Machine-learning estimates for known or invented materials (not simulated directly):

We ran ML-GW (G0W0 from r2SCAN) on monoclinic O₈TiY₂Zr (P2₁) and found that its predicted E_g is 4.91 eV.
We ran ML-HSE06 hybrid DFT on tetragonal CaCd₂HgO₄ (P-4m2) and found that its predicted E_g is 1.22 eV.
When monoclinic Co₃O₁₀Y₄ (P2₁/c) is calculated with ML-HSE06 hybrid DFT, the predicted E_g is 1.24 eV.
When Zn3Ni2As4Pd7 (P4mm) is calculated with ML-HSE06 hybrid DFT, the predicted E_g is 0.00 eV.
We ran ML-HSE06 hybrid DFT on orthorhombic La₂S₂Te (Immm) and found that its predicted E_g is 2.78 eV.
We ran ML-HSE06 hybrid DFT on tetragonal Cl₄MnSr (I4₁md) and found that its predicted E_g is 5.49 eV.
We ran ML-HSE06 hybrid DFT on tetragonal Ba₄Pu₃Se₁₀ (I4/mmm) and found that its predicted E_g is 0.13 eV.
We ran ML-HSE06 hybrid DFT on hexagonal AlH₃NaO₃P (P6₃) and found that its predicted E_g is 6.82 eV.
We ran ML-HSE06 hybrid DFT on orthorhombic RbSe₃YZn (Cmcm) and found that its predicted E_g is 3.07 eV.
When Sn2MoO7 (P1) is calculated with ML-HSE06 hybrid DFT, the predicted E_g is 2.99 eV.
When monoclinic AsH₂KO₃S (Cm) is calculated with ML-HSE06+D3, the predicted E_g is 4.95 eV.
When tetragonal AsHgNa (P4/nmm) is calculated with ML-HSE06 hybrid DFT, the predicted E_g is 0.00 eV.
We ran ML-HSE06 hybrid DFT on trigonal ruthenium disulfide (P3₁21) and found that its predicted E_g is 1.37 eV.
We ran ML-HSE06 hybrid DFT on tetragonal As₃BCa₃ (P4/mmm) and found that its predicted E_g is 0.30 eV.
When triclinic BrCsIInO₃Te (P-1) is calculated with ML-HSE06 hybrid DFT, the predicted E_g is 4.09 eV.
When C12H20O4 (P-1) is calculated with ML-HSE06 hybrid DFT, the predicted E_g is 6.14 eV.
When Y4Mg5Bi6O30 (P42/mnm) is calculated with ML-HSE06 hybrid DFT, the predicted E_g is 1.86 eV.
When tetragonal As₂BiCaRb₅Ti (P-4m2) is calculated with ML-HSE06 hybrid DFT, the predicted E_g is 0.97 eV.
When Y8CBi3Te3 (R-3m) is calculated with ML-HSE06 hybrid DFT, the predicted E_g is 0.00 eV.
We ran ML-HSE06 hybrid DFT on orthorhombic Ba₂Ca₂MgSb₄Zn (Ibam) and found that its predicted E_g is 0.82 eV.
We ran ML-HSE06 hybrid DFT on triclinic InMg₂N₄P (P1) and found that its predicted E_g is 3.30 eV.
We ran ML-HSE06 hybrid DFT on cubic AgO₂W (F-43m) and found that its predicted E_g is 0.00 eV.
When tetragonal C₄F₄S₃Sn₁₂Te (P4/mmm) is calculated with ML-HSE06 hybrid DFT, the predicted E_g is 0.00 eV.
When trigonal H₁₈O₆Ti₁₈V₂ (P-3) is calculated with ML-HSE06 hybrid DFT, the predicted E_g is 0.00 eV.